Estimates, from a fitted model

# ML-estimated volume per atom [Å³ per atom]
In4GeC4 = 16.9
Pr3Si = 29
NbI3O = 32
Tl2SI6 = 38
ErGa2Cu = 17.4
R-3 Hf3W2 = 19.6
HoGePd2 = 17.6
CeNiGeH = 15.6
CsRb6IrO6 = 23
Na0.6Rb2.4MnF7 = 16.0
TePd2S3Cl2 = 23
K2CsInP2 = 33
TeCo6N2F4 = 12.3
P63/m Rb3Ba2B6O12F = 14.4
Hg1.95Pt0.05O1.01I0.97Br0.01Cl0.01 = 25
monoclinic Sr4SmB3O10 (Cm) = 13.9